ML-r²SCAN+rVV10 with HSE06 band edges predicts that Be (0001) on top of La-terminated La2SiO5 (010) has a Schottky barrier Φn of 2.6 eV.
ML-G0W0 with spin-orbit coupling gives NaYbGeO4 [Pnma] a predicted band gap Eg of 5.1 eV.
ML-DFT-PBEsol gives a La2YO4(100) slab [Fd-3m, cubic] a surface energy of 0.8 J/m^2.
ML-r²SCAN+rVV10 predicts that Li2Hf3Se7 [R3, rhombohedral] has a predicted band gap Eg of 1.3 eV.